Crystal, Space group, System, Method, Formation energy E_f [eV]
ScS2, "Immm, orthorhombic", "neutral sulfur vacancy, S-rich", ML-r2SCAN+rVV10, 0.37
Cu8Ge, "I4/mmm, tetragonal", "neutral copper vacancy, Cu-rich", ML-r²SCAN, 0.67